All results below come from a machine-learned surrogate that estimates what the named method would give; none is a calculation or measurement. Some random noise has been added.

In the ML-estimated HSE06 description of the nearest-neighbour pair of Sr at a site normally held by Ga and the B_Ga substitutional defect in GaAs, the complex binding energy (sum of the two neutral formation energies minus that of the neutral pair) is 0.6 eV.
Result for the first-neighbour pair formed by the Zr vacancy and one Ni atom in an interstitial position in zircon, ZrSiO4, ML-estimated HSE06 level, pair binding energy (neutral charge states, negative if unbound): about 10.3 eV.
Applied to O occupying one Sb site and Cr at an interstitial site in adjacent positions in the zinc-blende GaSb lattice, ML-estimated HSE06 gives the binding energy (energy released when two neutral defects form a neutral pair) as about 2.2 eV.
Using ML-estimated HSE06, we find that the pair binding energy (energy of the isolated neutral defects minus that of the neutral pair) for hafnon, HfSiO4 with a single Pd interstitial sitting right next to a vacancy on the O sublattice is 4.3 eV.
Note that the ML-estimated HSE06 pair dissociation energy (energy needed to split the neutral pair into isolated neutral defects) for the nearest-neighbour pair of an interstitial Zn atom and one Au atom in an interstitial position in InGaZnO4 is about 0.72 eV.
ML-estimated HSE06 puts the neutral-pair binding energy (positive when the pair is more stable than its separate neutral parts) for a single Hf vacancy and a single Fe atom replacing Hf on neighbouring sites in HfSiO4 at about 1.3 eV.
The predicted binding energy (energy released when two neutral defects form a neutral pair) for 3C-SiC with interstitial S sitting right next to substitutional Ca on the Si site, using ML-estimated HSE06, is 2.1 eV.
For a single Ag atom replacing Sn in the first coordination shell of Si substituting for O in SnO2, the neutral binding energy (referenced to the two isolated neutral defects, positive if pairing is favoured) at the ML-estimated HSE06 level of theory is 3.5 eV.
For rock-salt MgO with the O vacancy sitting right next to a single Br atom replacing O, we find the ML-estimated HSE06 defect binding energy (pair and separate parts all uncharged, positive means bound) to be 0.40 eV.
The entry for the nearest-neighbour pair of a vacancy left by a missing Sc atom and Cl occupying one O site in bixbyite Sc2O3 records the ML-estimated HSE06 pair dissociation energy (energy needed to split the neutral pair into isolated neutral defects) as about 5.69 eV.
The binding energy (separated minus paired, all defects neutral) for an added Ag atom on top of the layer next to a single Li adatom in monolayer MoSe2, according to ML-estimated HSE06, is 1.3 eV.
According to ML-estimated HSE06, the defect binding energy (pair and separate parts all uncharged, positive means bound) for the O vacancy with Mg at a site normally held by Hf as its nearest neighbour in hafnon, HfSiO4 equals 5.8 eV.
Density functional theory with ML-estimated HSE06 puts the binding energy (energy released when two neutral defects form a neutral pair) for the Cd_Al substitutional defect paired with an interstitial Cl atom at nearest-neighbour distance in θ-Al2O3 at about 2.0 eV.
